rhombohedral Cu4O3F5 [R-3m] by ML-r2SCAN+U → shear elastic modulus 42 GPa
amorphous Ba2In2O5 on GaN by ML-r2SCAN with hybrid band edges (remark: a learned potential made the glass; this method failed a lab check) → ΔEc (Ba2In2O5 relative to GaN) -0.1 eV
Ga2Si2O7 [P21/c], Ga on Si's site by ML-HSE06 (remark: further charges may be stable) → charge-state transition level (0/−) referenced to the VBM 1.4 eV
hexagonal IrTi3 [P6_3/mmc], Ti–Ir antisite pair, charge: 0 by ML-r2SCAN → energy cost of swapping two nearby atoms 1.3 eV